- glassy Ge14Se69Te17: ML-r2SCAN with HSE06's shift (remark: a learned potential made the glass; this method failed a lab check) estimated Eg (Tauc) 1.3 eV
- Nb3Ag11 [#71]: ML-r2SCAN+rVV10 shear modulus G 39 GPa